# Machine-learning estimates (not calculations)

Formula & Symmetry & Case & Method & Isotopically pure average lattice thermal conductivity at 300 K (r2SCAN, BTE) [W/m-K] \\
\hline
YSCl & P4/nmm & temperature: 300 & ML-r2SCAN+D4 & 3.6 \\